Within an ML model of a dielectric-dependent hybrid + SOC, Ca0.5Pb0.5Zr0.75Ti0.25O3/Ba0.5Pb0.5TiO3 on KNbO3(001) (remark: this method failed a lab check) is found to have a valence-band edge of Ca0.5Pb0.5Zr0.75Ti0.25O3 above that of Ba0.5Pb0.5TiO3 of 0.25 eV.
Within ML-r²SCAN+rVV10, C19H20INO3 (No. 1) is found to have an estimated bandgap of 3.29 eV.
CsCuZrSe2S (Cmcm) was studied in ML-DFT-r2SCAN, where its formation energy equals -1.38 eV atom⁻¹.
Within ML-r²SCAN+U, the (110) surface of CaMoO4 (Pbcn) (from the bulk band edges) is found to have an E_vac − E_VBM of 7.91 eV.